Estimates, from a fitted model

Each compound, then its ML-estimated lattice parameter a [Å]
platinum triiodide (No. 193) | 7.46
I41/amd Na4ZnP2 | 5.078
P-6 Sn7Br2F12 | 8.06
Nb₃Rh₀.₇Co₀.₃ (No. 223) | 5.251
Ni₀.₉₅Si₀.₀₅ (No. 225) | 5.371
P4/mbm SrLa2PtO5 | 6.82
CaFe₂As₁.₈₉P₀.₁₁ (No. 139) | 3.885
P4/mbm Rb3ZnH5 | 8.24
TmPd₂Ge₂Nb (No. 139) | 7.20
Fm-3m CoO6Sr2Ta | 7.04
CdCuGdP₂ (No. 164) | 4.094
Co₂Ti₀.₇₃V₀.₂₇Sn (No. 225) | 6.269
PtBi₂O₄ (No. 108) | 9.32
Er₂K₃Cl₉ (No. 194) | 8.36
Rb₁.₅₄Ti₇.₇₁Cu₀.₂₉O₁₆ (No. 87) | 10.67
Zn₅Si₁₆Pd₁₀ (No. 216) | 9.54